None of the values below was calculated or measured; each is a machine-learned estimate of what the named method would yield. Some random noise has been added.

For a system consisting of Rh(001) deposited over 0.56 ML of S on Sc2O3(110) (bixbyite structure) (remark: this method failed a lab check: a work of adhesion's change between two substrates), the surrogate r2SCAN+rVV10 work of separation (relaxed separated slabs minus the joined interface, per unit area, with the impurity on its preferred side) is 0.6 J/m2.
As for the Au(001)-on-MoB2(10-14) (rhombohedral MoB2 structure) interface carrying O at an areal density of 5.7 nm^-2 (remark: not checked against measurements), the relaxed separation work with surrogate r2SCAN comes out at 0.5 J/m2.
With surrogate r2SCAN+rVV10, the interfacial work of separation for the Co(0001)/La2SiO5(100) (X1 oxyorthosilicate structure) junction incorporating 2.9 atoms/nm² of C (remark: this method failed a lab check: a work of adhesion's change between two substrates) is about 1.27 J/m2.
Within the surrogate r2SCAN+rVV10 approximation, the interfacial work of separation for the W(110)-on-NbN(110) (rock salt structure) interface carrying O at 7.3 atoms per nm² (remark: this method has passed no lab check, and failed one on pairs that react) takes the value 2.30 J/m².
Here the relaxed work of separation for an overlayer of TiAl(101) on Al-ended 211 MAX-type Ti2AlN(0001) with 3/4 ML of N at the buried interface (remark: not checked against measurements) is given by surrogate r2SCAN as about 1.8 J/m².
Property: relaxed interfacial work of separation; system: an overlayer of NiAl(110) on rock salt-type TiC(110) with S at 2.5 atoms per nm² at the buried interface (remark: this method has passed no lab check, and failed one on pairs that react); surrogate r2SCAN+rVV10 value: 2.7 J/m².
Surrogate r2SCAN | Al-ended Ti2AlC(0001) (211 MAX structure) covered first with H at a dose of 6.9e14 cm^-2 and then with Co(0001) (remark: not checked against measurements) | film-substrate work of separation (including relaxation, with the impurity remaining on the surface where it is more stable) | about 4.04 J/m²
For N-ended tungsten carbide-type TaN(10-12) covered first with 8.0e14 O atoms per square centimetre and then with NiAl(110) (remark: not checked against measurements), the work of separation (relaxed, with the impurity staying on whichever surface gives the lower energy) at the surrogate r2SCAN level of theory is about 1.18 J/m2.
The surrogate r2SCAN+rVV10 result for the separation energy per unit area (after relaxation, impurity kept on the side that minimizes the energy) of RuAl(110) on CaF2(110) (fluorite structure) with S impurities at 3.6e14 cm⁻² between them (remark: this method failed a lab check: a work of adhesion's change between two substrates) is 0.5 J/m².
The table lists the surrogate r2SCAN work of separation (relaxed, with the impurity staying on whichever surface gives the lower energy) for Sb(0001) on ζ-Fe2N-type W2C(111) with C at 1.10 monolayer coverage where the two meet (remark: not checked against measurements) as 0.4 J/m².
Checked the surrogate r2SCAN work of separation (relaxed separated slabs minus the joined interface, per unit area, with the impurity on its preferred side) for a layer of Pt(001) on a substrate of PdCoO2(01-12) (delafossite structure) with C at a coverage of 0.89 ML sandwiched between them (remark: not checked against measurements) and got 1.7 J/m2.
Modelling the Tl(0001)/Ti-ended 211 MAX-type Ti2AlC(0001) interface after the addition of a sheet density of 1.1e15 Cl atoms per cm² (remark: this method has passed no lab check, and failed one on pairs that react) with surrogate r2SCAN+rVV10, one finds that the work of separation after relaxation is 0.61 J/m2.
